Values estimated by a neural network (not simulated directly):

ML-HSE06 + spin-orbit coupling run on InxGa1−xAs (x = 0.375)–InxGa1−xP (x = 0.0625) heterointerface (substrate: GaAs(001)) (remark: this method failed a lab check) finished: conduction band offset (second layer relative to the first layer) = 0.41 eV
ML-HSE06 + spin-orbit coupling run on In0.5625Al0.4375As0.9375P0.0625–HgxCd1−xSe (x = 0.1875) heterointerface (substrate: In0.25Ga0.75As(001)) (remark: this method failed a lab check) finished: conduction band offset (second layer relative to the first layer) = -0.83 eV
ML-HSE06 + spin-orbit coupling run on Si1−xGex (x = 0.875)–Si1−xGex (x = 0.625) heterointerface (substrate: Si(110)) (remark: this method failed a lab check) finished: conduction band offset (second layer relative to the first layer) = -0.01 eV
ML-HSE06 + spin-orbit coupling run on Al0.3125Ga0.6875As0.5Sb0.5–In0.5Al0.5As0.5P0.5 heterointerface (substrate: In0.1875Ga0.8125As(001)) (remark: this method failed a lab check) finished: conduction band offset (second layer relative to the first layer) = -0.12 eV